{"compound": "LiHS2O6F2", "space_group": "C2/c", "method": "ML-r2SCAN", "electron effective mass for density of states calculations [m_e]": 0.6}
{"compound": "KAlO2", "space_group": "Pbca", "system": "Fe_Al defect", "method": "ML-r²SCAN, against HSE06's band edges", "deepest defect level measured from the nearest band edge [eV]": 1.8}
{"compound": "GaV2Rh3", "space_group": "P4/mmm", "method": "ML-r2SCAN", "Curie–Weiss temperature [K]": 99}
{"compound": "Zr2CoFSb", "space_group": "P4/mmm", "method": "ML-r2SCAN", "Curie–Weiss temperature [K]": 196}
{"compound": "Rh5SnB8O2", "space_group": "P2/m", "method": "ML-r2SCAN", "density [g/cm³]": 7.2}
{"compound": "Ca3Al7Pt2Rh2", "space_group": "P-6", "method": "ML-r2SCAN", "ε″ (interband, 5 eV)": 6.0}
{"compound": "ordered Cd0.75Zn0.25Te(0 0 1) surface", "space_group": "I-42m", "system": "from the bulk band edges", "method": "ML-HSE06", "electron affinity (EA) [eV]": 3.8}
{"compound": "LaTc2", "space_group": "P63/mmc", "method": "ML-r2SCAN", "reflectivity at 450 nm [%]": 61}